Estimated by a model fitted to DFT

At the ML-estimated HSE06 level, the nearest-neighbour configuration of Be at a site normally held by Hf and the Sc-on-Hf substitution in monoclinic HfO2 shows a reaction energy gain for Be_Hf(+1) + Sc_Hf(-1) → Be_Hf–Sc_Hf(0) of 0.93 eV.